Surrogate-model predictions

* R-3c Al2O3(0001) on F-43m InSb(111)A: ML-estimated r²SCAN+rVV10 work of separation 0.88 J/m²
* hexagonal ZrTe (10-11) grown on hexagonal WB2 (0001): ML-estimated r²SCAN+rVV10 work of separation 3.55 J/m²